Values estimated by a neural network (not simulated directly)

ML-r²SCAN+rVV10 gives KRh2 (space group P6/mmm) a cohesive energy Ec of 3.70 eV per atom.